formula & space group & system & theory & remark & result \\
\hline
F-43m CuCl(110)/F-43m BeS(100) & - & - & ML-r²SCAN+rVV10 with HSE06 band edges & - & VBO (film relative to the substrate) 0.91 eV \\
Mg$_{5}$Sn$_{5}$As$_{4}$P$_{6}$ & P4$_{2}$/mnm, tetragonal & - & ML-HSEsol & - & E$_{f}$ -0.34 eV atom⁻¹ \\
amorphous Al63Zr25Co12 oxide & - & - & ML-r²SCAN+rVV10 & a learned potential made the glass & energy of formation from the elements -3.22 eV atom⁻¹ \\
BaCeCuS3 & Pnma & at 300 K & ML-r²SCAN+rVV10 & - & isotopically pure lattice thermal conductivity 2.30 W m-1 K-1 \\
Sn & Fm-3m & dilute Hf solute & ML-DFT-r2SCAN & - & solution energy E$_{sol}$ (elemental solute reference) 0.79 eV \\
Pt$_{3}$Sn(111) in contact with rock salt-type TaN(001) & - & - & ML-r²SCAN+rVV10 & this method failed a lab check & ideal work of separation (W$_{sep}$) 3.08 J/m^2 \\
SrSe & Fm-3m, cubic & Li interstitial (Li$_{\mathrm{i}}$) & ML-DFT-HSE06 & further charges may be stable & E(+1/0) - E$_{VBM}$ 3.04 eV \\
MnNb$_{2}$InO$_{8}$ & P2$_{1}$/m, monoclinic & - & ML-DFT-r2SCAN & - & bulk modulus B$_{0}$ 145 GPa \\
Ta$_{3}$ZrN$_{4}$ & Pm-3m, cubic & Ta–Zr antisite pair, charge: 0 & ML-DFT-r2SCAN & - & defect formation energy E$_{form}$ of a closely spaced antisite pair -0.38 eV \\
VIr/β-Ga$_{2}$O$_{3}$(100) Schottky junction & - & - & ML-r²SCAN with HSE06 band edges & this method failed a lab check & Schottky barrier height for electrons 0.41 eV \\
FeNi(WO$_{4}$)$_{2}$ & C2/m, monoclinic & - & ML-r²SCAN+U and HSE06 & - & static k value 14.3 \\
Cmce LaOS(110) covered by P6$_{3}$/mmc Be(0001), fit 2 & - & - & ML-r²SCAN+rVV10 with HSE06 band edges & this method failed a lab check & Schottky barrier height for electrons 2.29 eV \\
amorphous Pt73N24H3 at 2.637 g/cm³ & - & - & ML-DFT-r2SCAN & a learned potential made the glass & zero-frequency dielectric constant 17.5 \\
BaRaCaB$_{2}$O$_{6}$ & P1, triclinic & - & ML-DFT-HSE06 & - & ion-clamped dielectric constant 2.99 \\
film of Pb$_{3}$Ru on a-Al$_{2}$O$_{3}$ & - & - & ML-DFT-r2SCAN & a learned potential made the glass; this method failed a lab check & eWF 4.08 eV \\
amorphous Ni oxide & - & - & ML-r²SCAN with HSE06's shift & a learned potential made the glass; this method failed a lab check & predicted band gap energy by the Tauc method 4.15 eV \\